ML-r2SCAN meta-GGA gives Sn2GaInBa4 [#11] an estimated Eg (with SOC) of 0.0 eV.
ML-r2SCAN+rVV10 gives Ca4PoPAt5Pb [#2] an estimated Eg (with SOC) of 1.0 eV.